Estimates from a network trained on simulations for known or invented materials (not first-principles results).

ML-r2SCAN meta-GGA predicts that the BeTe(001)–MoNi$_4$ interface has an interfacial energy of 1.30 J m⁻².
ML-HSE06 hybrid DFT predicts that CaGaSnH (P3m1, #156) has an ε$_{inf}$ of 13.6.
ML-r2SCAN on a learned potential's paths predicts that $\mathrm{V_{Ba}}$ migration in Ba$_2$MgIr$_4$Al$_4$ (Cmcm, #63) (path: the easiest) has a migration energy of 0.86 eV.
ML-r2SCAN meta-GGA predicts that LaMg4Pt (Pmma) has a predicted E$_{gap}$ of 0.00 eV.